ZnGaIO6 in P321, at 300 K by ML-r2SCAN+rVV10 → lattice contribution to the thermal diffusivity 1.9 mm²/s
Cs2 S4 Sn1 Te2 in Fddd, calculated at 300 K by ML-r2SCAN+rVV10 → lattice contribution to the thermal diffusivity 0.4 mm²/s
Ca2 Sn3 Sr1 Te6 in C2/m, calculated at 300 K by ML-r2SCAN+rVV10 → lattice contribution to the thermal diffusivity 1.0 mm²/s
Br9 Cs3 Tl2 in P4_2/mmc, calculated at 300 K by ML-r2SCAN+U+rVV10 → lattice contribution to the thermal diffusivity 0.28 mm²/s
Ca1 Ge3 Se6 in R3, calculated at 300 K by ML-DFT (r2SCAN) → lattice contribution to the thermal diffusivity 0.7 mm²/s
Mn4 Ni1 O8 in C2/m, calculated at 300 K by ML-r2SCAN+U → lattice contribution to the thermal diffusivity 5 mm²/s
O7 Pt2 Sc2 in C2/c, calculated at 300 K by ML-DFT (r2SCAN) → lattice contribution to the thermal diffusivity 5 mm²/s
Mn2 O6 W1 in P2_12_12_1, calculated at 300 K by ML-DFT (r2SCAN) → lattice contribution to the thermal diffusivity 1.4 mm²/s
Cr1 F6 Rh1 in R-3, calculated at 300 K by ML-r2SCAN+U → lattice contribution to the thermal diffusivity 8 mm²/s
K1 Lu1 S4 Si1 in Cmme, calculated at 300 K by ML-DFT (r2SCAN) → lattice contribution to the thermal diffusivity 0.9 mm²/s
Hf4 N18 Sn3 Sr9 Ti2 in C2/m, calculated at 300 K by ML-DFT (r2SCAN) → lattice contribution to the thermal diffusivity 1.4 mm²/s
K6 O9 S3 V4 in P1, calculated at 300 K by ML-DFT (r2SCAN) → lattice contribution to the thermal diffusivity 0.5 mm²/s
Ca2Fe2Ti4O13 in C2/m, at 300 K by ML-r2SCAN+U → lattice contribution to the thermal diffusivity 1.4 mm²/s
Cs1 H9 Rb1 Re1 in Pnma, calculated at 300 K by ML-DFT (r2SCAN) → lattice contribution to the thermal diffusivity 0.6 mm²/s
Ga2 Se1 Te2 in Cc, calculated at 300 K by ML-r2SCAN+rVV10 → lattice contribution to the thermal diffusivity 2.0 mm²/s
La2CuGaSe5 in Cmc21, at 300 K by ML-r2SCAN+rVV10 → lattice contribution to the thermal diffusivity 0.8 mm²/s